monoclinic Hf<sub>2</sub>MgSe<sub>8</sub>Te<sub>6</sub>Y<sub>2</sub> in P2/m, T/K = 300 by ML-r²SCAN+rVV10 => C<sub>V</sub> 1.4 MJ/(m³ K)
monoclinic Br<sub>7</sub>Ca<sub>3</sub>Tl in C2/m by ML-r²SCAN+rVV10 => estimated direct band gap 4.3 eV